Calculated results with some random noise added

approximate HSE06 run on diamond cubic Si (Fd-3m), S substituting for Si as a nearest neighbour of S on the Si sublattice finished: location of ε(+2/+1) above the valence band edge = 0.86 eV
approximate HSE06 run on rutile GeO2 (P42/mnm), As on Ge's site next to a vacancy of O finished: location of ε(+1/-1) above the valence band edge = 3.81 eV